All values below are estimates from a machine-learned model of what the named method would give, not calculations or measurements. Some random noise has been added.

The estimated HSE06 total binding energy (energy released on assembling the neutral cluster from isolated neutral defects) for the Al2ZnV cluster in Si is 3.9 eV.
The value we adopt for the estimated r2SCAN dopant segregation energy of Nb at an interstitial site where Ga meets SiGe(001) (remark: an idealized interface) is -2.2 eV.
At the estimated r2SCAN+rVV10 level, the relaxed work of separation for W(110) bonded to Ta-ended tungsten carbide-type TaN(10-12) with a sheet density of 5.8e14 S atoms per cm² in between (remark: this method has passed no lab check, and failed one on pairs that react) is 3.16 J/m2.
Result for the Se-on-N substitution and substitutional Bi on the N site in adjacent positions in the bulk hexagonal BN lattice, estimated HSE06 level, defect-pair binding energy (all species neutral, positive for attraction): about 0.3 eV.
With exchange and correlation described by estimated r2SCAN, the dopant segregation energy (best interface site relative to the semiconductor interior, negative if the interface is preferred) for the Hf5Ge3/Si(110) interface with one P atom in place of a host Si atom (remark: an idealized interface) is -1.4 eV.
At the estimated r2SCAN level, the relaxed separation energy per unit area for Ni(001) deposited over N at a coverage of 0.64 ML on rock salt-type LiF(110) (remark: not checked against measurements) is 0.3 J/m².
